Approximate values from a learned model for possibly hypothetical materials.

Calculations on amorphous indium gallium zinc oxide (Ga/(In+Ga+Zn) = 0.29, Zn/(In+Ga+Zn) = 0.17) with ML-r2SCAN+rVV10 (remark: a learned potential made the glass) yield a formation energy of -1.81 eV/atom.
Calculations on amorphous Al0.62Mg0.27Si0.11Ox with ML-r2SCAN+rVV10 (remark: a learned potential made the glass) yield a formation energy of -3.13 eV/atom.
Calculations on Fe0.43Mg0.34Ga0.23 glass with ML-r²SCAN (remark: a learned potential made the glass) yield a formation energy of 0.05 eV/atom.
Calculations on amorphous Ge27Sn12Se61 with ML-r2SCAN+rVV10 (remark: a learned potential made the glass) yield a formation energy of -0.23 eV/atom.
With ML-r2SCAN+rVV10, we obtain for amorphous Al0.91Nb0.06Si0.03Ox (remark: a learned potential made the glass) a formation energy of -3.19 eV/atom.
With ML-r2SCAN+rVV10, we obtain for non-crystalline C75H15Si10 (2.128 g/cc) (remark: a learned potential made the glass) a formation energy of 0.42 eV/atom.
Calculations on amorphous Si46Y37Ta17 oxide with ML-r2SCAN+rVV10 (remark: a learned potential made the glass) yield a formation energy of -3.31 eV/atom.
With ML-r²SCAN, we obtain for Ni0.67Si0.18Al0.15 glass (remark: a learned potential made the glass) a formation energy of -0.39 eV/atom.
Calculations on amorphous Y0.62B0.26Si0.12Ox with ML-r2SCAN+rVV10 (remark: a learned potential made the glass) yield a formation energy of -3.47 eV/atom.
With ML-r2SCAN+rVV10, we obtain for amorphous Zr0.76Si0.17Ba0.07Ox (remark: a learned potential made the glass) a formation energy of -3.53 eV/atom.
Calculations on amorphous Ge0.48Te0.42As0.1 with ML-r2SCAN+rVV10 (remark: a learned potential made the glass) yield a formation energy of 0.09 eV/atom.
With ML-r2SCAN+rVV10, we obtain for amorphous S0.37Ge0.33As0.18Se0.12 (remark: a learned potential made the glass) a formation energy of -0.14 eV/atom.
Calculations on amorphous HfSiTiOx (Hf:Si:Ti = 60:33:7) with ML-r2SCAN+rVV10 (remark: a learned potential made the glass) yield a formation energy of -3.42 eV/atom.
With ML-r2SCAN+rVV10, we obtain for amorphous Ni49Si51 at 2.722 g/cm³ (remark: a learned potential made the glass) a formation energy of -0.13 eV/atom.
With ML-r2SCAN+rVV10, we obtain for amorphous Hf0.7Te0.26Al0.04Ox (remark: a learned potential made the glass) a formation energy of -3.01 eV/atom.
Calculations on amorphous Nb0.74Ti0.26Ox with ML-r2SCAN+rVV10 (remark: a learned potential made the glass) yield a formation energy of -2.95 eV/atom.
Calculations on amorphous P0.42Hf0.36La0.22Ox with ML-r2SCAN+rVV10 (remark: a learned potential made the glass) yield a formation energy of -3.24 eV/atom.
With ML-r2SCAN+rVV10, we obtain for amorphous Ti45La37Zr14Si4 oxide (remark: a learned potential made the glass) a formation energy of -3.57 eV/atom.
With ML-r²SCAN, we obtain for Ta0.76W0.14Si0.1 glass (remark: a learned potential made the glass) a formation energy of 0.06 eV/atom.
With ML-r2SCAN+rVV10, we obtain for amorphous Al68Si32 oxynitride with 16% N (remark: a learned potential made the glass) a formation energy of -2.78 eV/atom.
Calculations on amorphous Te0.56As0.33Sb0.11 with ML-r2SCAN+rVV10 (remark: a learned potential made the glass) yield a formation energy of 0.09 eV/atom.
Calculations on amorphous In43Al36Ga21 oxide with ML-r2SCAN+rVV10 (remark: a learned potential made the glass) yield a formation energy of -2.33 eV/atom.
Calculations on amorphous Ta0.44As0.29Te0.22P0.05 with ML-r2SCAN+rVV10 (remark: a learned potential made the glass) yield a formation energy of -0.28 eV/atom.
With ML-r2SCAN+rVV10, we obtain for amorphous S0.63Si0.16Ga0.13Sb0.08 (remark: a learned potential made the glass) a formation energy of -0.55 eV/atom.
With ML-r2SCAN+rVV10, we obtain for amorphous B0.59C0.26N0.15 (3.109 g/cc) (remark: a learned potential made the glass) a formation energy of 0.06 eV/atom.
With ML-r2SCAN+rVV10, we obtain for amorphous Mo0.5Fe0.38H0.12 (2.178 g/cc) (remark: a learned potential made the glass) a formation energy of 0.38 eV/atom.
Calculations on amorphous Se0.34As0.31S0.18La0.17 with ML-r2SCAN+rVV10 (remark: a learned potential made the glass) yield a formation energy of -0.66 eV/atom.
Calculations on amorphous W0.38Ta0.35Ga0.27Ox with ML-r2SCAN+rVV10 (remark: a learned potential made the glass) yield a formation energy of -2.44 eV/atom.
With ML-r2SCAN+rVV10, we obtain for amorphous Ga0.6P0.27Ge0.13Ox (remark: a learned potential made the glass) a formation energy of -2.11 eV/atom.
Calculations on amorphous Si40B26Mo23Mg11 oxide with ML-r2SCAN+rVV10 (remark: a learned potential made the glass) yield a formation energy of -2.67 eV/atom.
Calculations on amorphous Hf0.55La0.26Ti0.19Ox with ML-r2SCAN+rVV10 (remark: a learned potential made the glass) yield a formation energy of -3.70 eV/atom.
Calculations on Fe0.72B0.21Ta0.07 glass with ML-r²SCAN (remark: a learned potential made the glass) yield a formation energy of 0.02 eV/atom.